These calculated values have been blurred a little, so none is exact

approximate HSE06 predicts that a nearest-neighbor pair of a hydrogen atom at an interstitial site and a La_Hf substitution in HfZrO4 [Pc] (an ordered alloy) has a 0/-2 transition level relative to the CBM (downward) of 1.75 eV.
approximate HSE06 predicts that the nearest-neighbour configuration of one Ga atom in place of a host As atom and a vacant As site in zinc-blende GaAs (remark: Ga_As–v_As can rearrange into a lower defect) has a 0/-1 ionization level above the VBM of 1.01 eV.
approximate HSE06 gives B at a site normally held by Si with B at a site normally held by Si as its nearest neighbour in 3C-SiC a transition level above valence band (0/-1) of 1.01 eV.
approximate r2SCAN predicts that As-site P with an adjacent As vacancy in the +1 charge state in zinc-blende AlAs (remark: The lowest form's or the saddle's largest moves, in the smaller cell and then in HSE06, add up to over 0.8 Å, so HSE06's value is less sure) has a migration barrier (in all three dimensions) of 3.59 eV.
approximate HSE06 gives a nearest-neighbor pair of a Sc_Hf substitution and N substituting for O in monoclinic HfO2 (remark: N_O–Sc_Hf(+4) has rearranged away from the named sites; the host may rearrange around N_O(+6); N_O(+6) may not be converged; the host may rearrange around Sc_Hf(+1)) a binding energy at E_F = the host's own trapped hole's level of 1.15 eV.
approximate HSE06 predicts that F substituting for O immediately neighbouring Si on the La sublattice in hexagonal La2O3 has a reaction energy gain for F_O(+1) + Si_La(-1) → F_O–Si_La(0) of 0.54 eV.
approximate r2SCAN gives interstitial Cr atoms carrying total charge +3 in SnO2 (rutile, unpaired electrons: 3) (remark: By the program's test, r2SCAN's top is a crossing of two electronic states, and not a smooth saddle) a hopping barrier for long-range diffusion (along [0 0 1]) of 2.08 eV.
approximate HSE06 gives migration of interstitial lithium in Si [Fd-3m] (diamond-cubic, charge +1) a migration barrier (in all three dimensions) of 0.89 eV.
approximate r2SCAN gives Zn_int in charge state +2 in CdTe [F-43m] (zinc-blende) a kinetic barrier to long-range diffusion (in all three dimensions) of 1.15 eV.
approximate HSE06 gives F replacing an O atom in rutile TiO2 (remark: sensitive to the host's soft mode) a transition level above valence band (+1/0) of 3.21 eV.
approximate HSE06 gives the Zn_Ga-V_Sb pair in zinc-blende GaSb (remark: v_Sb can rearrange into a lower defect) a binding energy of the +2 complex of 0.84 eV.
approximate HSE06 predicts that the Ca_Al-V_Al pair in α-Al2O3 (remark: Ca_Al–v_Al can rearrange into a lower defect; v_Al can rearrange into a lower defect) has a stabilization energy of the pair in Ca_Al(-1) + v_Al(-2) → Ca_Al–v_Al(-3) of -0.21 eV.
approximate HSE06 predicts that nitrogen in place of one oxygen atom paired with an indium vacancy in crystalline InGaZnO4, with Ga and Zn ordered in rows has a +1/0 level relative to the VBM of 1.84 eV.
approximate HSE06 gives the germanium vacancy in zinc-blende SiGe [F-43m] (an ordered alloy) (remark: v_Ge(-1) can rearrange into a lower defect; v_Ge(-2) can rearrange into a lower defect) a transition level above valence band (-1/-2) of 0.98 eV.
approximate r2SCAN gives Sb interstitial carrying total charge +3 in ZrSiO4 [I41/amd] (zircon-type) a migration barrier (along [0 0 1]) of 1.55 eV.
approximate r2SCAN gives In_int with charge +1 in Y3Al5O12 [Ia-3d] (garnet) a migration energy (in all three dimensions) of 0.34 eV.